At the ML-r²SCAN level, K4PbF6 in R-3c shows a shear modulus μ of 13.7 GPa.
According to ML-r²SCAN, NbNi₄Ag₂PdPt₂ in P3m1, No. 156 has a shear modulus μ of 66 GPa.
According to ML-r²SCAN, Ag3Mo3Pd8Au in I4/mmm has a shear modulus μ of 61 GPa.
At the ML-r²SCAN level, Sc₄RhMn₃ in P4/mmm, No. 123 shows a shear modulus μ of 40.4 GPa.